# Output of a DFT surrogate for known or invented materials

| formula | symmetry | case | method | remark | transition level above valence band (0/-1) [eV] |
|---|---|---|---|---|---|
| Ag3NbS4 | P-43m | P dopant on a S site | ML-r²SCAN+rVV10 with HSE06 band edges | further charges may be stable | 0.96 |
| RhSi | P2_13 | missing Rh atom | ML-r²SCAN with HSE06 band edges | further charges may be stable | 0.13 |